# Predictions of a model fitted to DFT for known or invented materials

Calculations on CrFe3Si2 (P-3m1) with ML-DFT (r2SCAN) yield a compression modulus of 264 GPa.
With ML-DFT (r2SCAN), we obtain for the (-111) surface of BaSrTi3CoO9 (P1) an IP of 4.96 eV.
Calculations on a film of KMgH3(110) on TbHg(110) with ML-r²SCAN+rVV10 (remark: this method failed a lab check) yield a work of separation of 1.47 J/m².
Calculations on Mg2AuAl (P63/mmc) with ML-DFT (r2SCAN) yield a shear modulus G of 47.8 GPa.
Calculations on a β-(Al0.75Ga0.25)2O3/β-(Al0.625Ga0.375)2O3 heterostructure, pseudomorphic on β-Al1.25Ga0.75O3(−201) with an ML model of a dielectric-dependent hybrid + SOC (remark: this method failed a lab check) yield an electron barrier from β-Al1.5Ga0.5O3 into β-Al1.25Ga0.75O3 of -0.19 eV.
With ML-r²SCAN+rVV10, we obtain for Na2CsBiF6 (R3) an estimated bandgap of 5.50 eV.
Calculations on amorphous Fe69Si31 oxide with ML-r²SCAN+rVV10 (remark: a learned potential made the glass) yield a formation energy E_f of -2.42 eV per atom.
With ML-DFT (r2SCAN), we obtain for Ba2Cu3Zn (Fmmm) a plasma energy ħω_p of 4.01 eV.
Calculations on YSiBr7 (P21/c) with ML-DFT (r2SCAN) yield a shear modulus G of 4.66 GPa.
Calculations on CrV2O2F4 (Pmn21) with ML-r²SCAN+U (remark: without LO-TO splitting) yield an ω_max(Γ) of 668 cm^-1.
Calculations on Sc5U2Tl7Se14 (C2/m) with ML-HSE06+D3 yield a heat of formation of -1.35 eV per atom.
With ML-hybrid DFT (HSE06), we obtain for CeFe3AsP3O16 (Pm) an estimated bandgap of 2.07 eV.